A fitted model's guesses for known or invented materials (not calculations):

We ran ML-HSE on LaO$_{24}$Y$_{15}$ [P-4m2] and found that its electronic dielectric constant is 3.56.
When amorphous Si86Al11B3 oxide is calculated with ML-r2SCAN+rVV10 (remark: a learned potential made the glass), the density ρ is 2.24 g/cc.
We ran ML-HSE on C$_4$CaFe$_2$O$_{12}$ [R-3] and found that its estimated VBM–CBM gap is 3.63 eV.
We ran ML-RPBE on ReZn$_3$Zr$_4$(1 1 0) surface [Pmmm] and found that its RPBE-calculated adsorption energy E$_{ads}$ for CH$_3$ is 0.06 eV.
We ran ML-HSE on amorphous germanium-antimony-selenium (27 at.% Ge, 9 at.% Sb and 64 at.% Se) (remark: a learned potential made the glass) and found that its estimated electronic gap not counting tail states is 2.20 eV.
When BiFMn$_2$O$_4$ [P1] is calculated with ML-r2SCAN+U, the conduction-band effective mass is 1.50 m_0.
When β-In0.5Ga1.5O3/β-AlIn0.25Ga0.75O3 on β-Al0.75In0.5Ga0.75O3(−201) is calculated with an ML model of a dielectric-dependent hybrid + spin-orbit coupling (remark: this method failed a lab check), the conduction-band offset (second layer minus the first layer) is 0.65 eV.
We ran ML-HSE on Au$_2$Pd$_4$Sn$_3$ [C2/m] and found that its estimated VBM–CBM gap is 0.00 eV.
We ran ML-r2SCAN+rVV10 on amorphous Zn$_{31.6}$Ta$_{10.5}$O$_{57.9}$ (remark: a learned potential made the glass) and found that its E-modulus is 91 GPa.
When Ca$_2$Mg$_9$Sr [C2] is calculated with ML-r²SCAN, the shear modulus μ is 17.3 GPa.
When C$_2$N$_5$ThTi$_{12}$ [I4mm] is calculated with ML-r²SCAN, the ΔE$_f$ is -1.22 eV/atom.
When Ba$_2$N$_2$Sn$_2$Sr(1 0 -1) surface [P2$_1$/m] is calculated with ML-r2SCAN+rVV10, the workfunction is 2.78 eV.
We ran ML-r2SCAN+rVV10 on Rb$_4$Se$_4$Si [Pnma] (remark: without LO-TO splitting) and found that its highest-frequency Γ mode without LO–TO splitting is 426 cm⁻¹.
We ran ML-r2SCAN+rVV10 on orthorhombic MoO$_3$ (100) with an orthorhombic W$_2$C (101) overlayer (remark: this method failed a lab check) and found that its interface separation energy is 2.67 J/m^2.
When magnesium substituting for aluminum ($\mathrm{Mg_{Al}}$) in chalcopyrite Ga$_{0.5}$Al$_{0.5}$N (optimal growth conditions for forming the defect) is calculated with ML-r2SCAN with HSE06 band edges (remark: further charges may be stable), the formation energy with the Fermi level at midgap is 1.04 eV.
When BiCsSSe [R3m] is calculated with ML-r2SCAN+rVV10 and HSE06, the static relative permittivity is 36.3.